Estimates for ideal, clean interfaces

ML-estimated r2SCAN+rVV10 run on cubic NaBr(100) with a cubic VIr3(100) overlayer (remark: this method failed a lab check: work of separation) finished: ideal work of separation = 0.57 J/m^2
ML-estimated r2SCAN+rVV10 run on orthorhombic OsAs2(010) with a tetragonal WSi2(101) overlayer (remark: this method failed a lab check: work of separation) finished: ideal work of separation = 2.39 J/m^2
ML-estimated r2SCAN+rVV10 run on cubic Li2O(111) with a trigonal SiTe2(0001) overlayer (remark: this method failed a lab check: work of separation) finished: ideal work of separation = 0.28 J/m^2
ML-estimated r2SCAN+rVV10 run on tetragonal NbTe4(100) with a hexagonal Hf2S(10-12) overlayer finished: ideal work of separation = 2.43 J/m^2
ML-estimated r2SCAN+rVV10 run on orthorhombic V2MoO8(010) with a tetragonal Zr5Te4(110) overlayer (remark: this method failed a lab check: work of separation) finished: ideal work of separation = 2.97 J/m^2
ML-estimated r2SCAN+rVV10 run on orthorhombic ZnSb(001) with an orthorhombic YGe(010) overlayer (remark: this method failed a lab check: work of separation) finished: ideal work of separation = 1.19 J/m^2
ML-estimated r2SCAN+rVV10 run on I41/amd Mo2N(001) on P4/mmm K2PdCl4(001) (remark: this method failed a lab check: work of separation) finished: ideal work of separation = 1.3 J/m^2
ML-estimated r2SCAN+rVV10 run on orthorhombic NiGe(001) with a cubic ZrRh3(100) overlayer finished: ideal work of separation = 3.88 J/m^2
ML-estimated r2SCAN+rVV10 run on Fm-3m Au(110) on P4/mmm PdHg(101) finished: ideal work of separation = 2.14 J/m^2
ML-estimated r2SCAN+rVV10 run on orthorhombic MgSiN2(100) with an orthorhombic ZnGeN2(100) overlayer finished: ideal work of separation = 4.39 J/m^2
ML-estimated r2SCAN+rVV10 run on rhombohedral BaSiF6(11-20) with an orthorhombic Pd2B(110) overlayer (remark: this method failed a lab check: work of separation) finished: ideal work of separation = 0.39 J/m^2
ML-estimated r2SCAN+rVV10 run on cubic HgF2(110) with a hexagonal MoC(10-11) overlayer (remark: this method failed a lab check: work of separation) finished: ideal work of separation = 2.91 J/m^2
ML-estimated r2SCAN+rVV10 run on Pnma ZrPtGe(001) on P63/mmc TaS2(0001) finished: ideal work of separation = 1.35 J/m^2
ML-estimated r2SCAN+rVV10 run on Os(0001) on CaMoO4(001) (remark: this method failed a lab check: a work of adhesion's change between two substrates) finished: ideal work of separation = 0.95 J/m^2
ML-estimated r2SCAN+rVV10 run on P42/mnm MoO2(100) on P21/m TaSe3(001) finished: ideal work of separation = 0.29 J/m^2
ML-estimated r2SCAN+rVV10 run on hexagonal Cr2AlC(0001) with a hexagonal Co(10-10) overlayer finished: ideal work of separation = 5.07 J/m^2